Calculated results with some random noise added

crystal; case; method; binding energy with pair and constituents neutral [eV]
ferroelectric orthorhombic HfO2; complex of a C_O substitution and F replacing an O atom; approximate HSE06; 2.95